Crystal & Space group & Theory & High-frequency dielectric constant ε∞ \\
\hline
AlH3 & Imm2 & ML-HSE06 hybrid DFT & 3.64 \\